Machine-learning estimates, not calculations

When a pair made of a manganese interstitial defect and hafnium replacing aluminum in sapphire (Al2O3) is calculated with ML-estimated HSE06 hybrid DFT, the association energy (positive means attraction) for Hf_Al^{0} + Mn_i^{-} -> (Hf_Al-Mn_i)^{-} is 1.56 eV.

When a pair made of a nitrogen interstitial defect and zinc replacing gallium in CuAu-I ordered In0.5Ga0.5As (an ordered alloy) is calculated with ML-predicted HSE06 hybrid DFT, the association energy (positive means attraction) for Zn_Ga^{-} + N_i^{+} -> (Zn_Ga-N_i)^{0} is 0.61 eV.

When Lu on Hf's site next to N on O's site in monoclinic HfO2 [P21/c] is calculated with estimated HSE06 hybrid DFT, the association energy (positive means attraction) for neutral defects is 1.63 eV.

When Mg on Ge's site next to interstitial O in diamond-cubic Ge [Fd-3m] is calculated with ML-predicted HSE06 hybrid DFT, the association energy (positive means attraction) for neutral defects is 0.51 eV.